Q: What does ML-DFT (r2SCAN) give for Ba4Al2Co5Ni (P-62c) (remark: without LO-TO splitting)?
A: The highest phonon wavenumber at q = 0 (without LO–TO splitting) is 365 cm^-1.

Q: What does ML-r²SCAN+rVV10 give for face-centered cubic Pt(100) on top of rhombohedral Fe2O3(01-12), lattice match 2 (remark: this method failed a lab check)?
A: The interface separation energy is 2.08 J m-2.

Q: What does ML-DFT (r2SCAN) give for intermetallic Mg16Ta3In6Ga3 (#139)?
A: The G-modulus is 32.8 GPa.

Q: What does ML-r²SCAN+rVV10 give for Na4P2Se6 (#64) (remark: without LO-TO splitting)?
A: The highest phonon wavenumber at q = 0 (without LO–TO splitting) is 477 cm^-1.

Task: estimate the ML model of a learned potential result for amorphous aluminum silicon tantalum oxide (Si/(Al+Si+Ta) = 0.27, Ta/(Al+Si+Ta) = 0.14).
Answer: mass density ρ_m 3.49 g/cm^3

Q: What does ML-DFT (r2SCAN) give for neutral V_Fe in strontium iron silicide SrFe2Si2 (#139) (under iron-rich conditions)?
A: The formation energy E_f is 1.37 eV.

Q: What does ML-DFT-PBEsol give for the (310) surface plane of hafnium titanium nitride Hf4TiN4 (#87)?
A: The surface formation energy is 1.81 J m-2.

Q: What does ML-DFT (r2SCAN) give for Pt2Au2ZrO5 (P21/m)?
A: The ΔE_f is -1.28 eV per atom.

Task: estimate the ML-r²SCAN+rVV10 with HSE06 band edges result for the orthorhombic TlF3(010)/tetragonal Ga2AsP(100) [zincblende (110)] heterojunction.
Answer: VBO (TlF3 − Ga2AsP) -3.82 eV

Q: What does ML-DFT-PBEsol give for the lutetium gallium germanide LuGaGe (#62)?
A: The electrical resistivity at 300 K is 32.9 μΩ-cm.

Q: What does ML-DFT (r2SCAN) give for the erbium iron germanide Er2Fe3Ge5 (#128)?
A: The ΔE_f is -0.40 eV per atom.

Task: estimate the ML-r²SCAN with hybrid band edges result for a-Dy0.6La0.4O1.5 on top of GaN (remark: a learned potential made the glass; this method failed a lab check; 4f levels left out).
Answer: conduction band offset (CBO, Dy0.6La0.4O1.5 relative to GaN) 1.50 eV